Estimates for ideal, clean interfaces

Crystal, Method, Remark, Work of separation [J/m²]
cubic LaH2(111) on top of trigonal CaMg2Bi2(0001), ML-estimated r2SCAN+rVV10, this method failed a lab check: work of separation, 0.99
Pbcn W2C(111) on I41md TaP(103), ML-estimated r2SCAN+rVV10, -, 3.5
CrB-type TaB(111) on top of tetragonal Hf3Ge2(100), ML-estimated r2SCAN+rVV10, -, 3.87
cubic ScB12(100) on top of cubic AuZn(111), ML-estimated r2SCAN+rVV10, -, 2.05
Fm-3m LaS(100) on Fm-3m NaBr(100), ML-estimated r2SCAN+rVV10, this method failed a lab check: work of separation, 0.84
L12 CuAu3(110) on top of palmierite-type Ba3V2O8(01-12), ML-estimated r2SCAN+rVV10, this method failed a lab check: work of separation, 0.95
orthorhombic CsPbBr3(010) on top of orthorhombic Na2PtO2(001), ML-estimated r2SCAN+rVV10, -, 0.53
Im-3m Fe(110) on I41/amd Sn(100), ML-estimated r2SCAN+rVV10, -, 2.93
C40 TaGe2(0001) on top of half-Heusler YNiSb(110), ML-estimated r2SCAN+rVV10, this method failed a lab check: work of separation, 2.45
I4/mcm CsN3(110) on P63mc BeO(10-10), ML-estimated r2SCAN+rVV10, -, 0.14
cubic LaSn3(100) on top of orthorhombic SrCaGe(100), ML-estimated r2SCAN+rVV10, this method failed a lab check: work of separation, 1.13
orthorhombic RuB2(100) on top of α-Mg3Sb2(0001), ML-estimated r2SCAN+rVV10, this method failed a lab check: work of separation, 1.93
cubic TiN(100) on top of rhombohedral B6As(10-11), ML-estimated r2SCAN+rVV10, this method failed a lab check: work of separation, 1.48
orthorhombic Pd3S(111) on top of trigonal MgI2(0001), ML-estimated r2SCAN+rVV10, this method failed a lab check: work of separation, 0.49
cubic LaCd(100) on top of tetragonal TiGa3(112), ML-estimated r2SCAN+rVV10, -, 2.36
hexagonal LaCu2(10-11) on top of cubic SrMg(100), ML-estimated r2SCAN+rVV10, -, 1.63